# Learned estimates of DFT results for materials that may not exist

compound; space group; case; method; remark; result
Ba₅CuP₇ClO₂₃; P31m; V_O; ML-PBE0; further charges may be stable; transition level above valence band (0/-1) 4.72 eV
Hf₂Cu/c-BN(110) Schottky junction; -; -; ML-r2SCAN with HSE06 band edges; this method failed a lab check; electron barrier 3.25 eV
KRaVCl₆; P3m1; -; ML-HSE06 hybrid DFT; -; predicted band gap 3.00 eV
PbSn0.5Ti0.5O3/LaInO3 on LaInO3(001); -; -; an ML model of a dielectric-dependent hybrid + SOC; this method failed a lab check; electron barrier from the first layer into the second 1.08 eV
PdGaO₂; P6₃/mmc; -; ML-r2SCANh; without LO-TO splitting; highest zone-center phonon frequency 729 cm-1
Ba₂ZrTe₂S₂; I4/mmm; (001)-oriented surface; ML-r2SCAN meta-GGA; -; surface energy 0.24 J/m2
CaP2; Pna21; -; ML-r2SCAN meta-GGA; -; bulk modulus 41.9 GPa
AuIr; Pnma; (011) surface; ML-DFT (PBEsol); -; work function 5.33 eV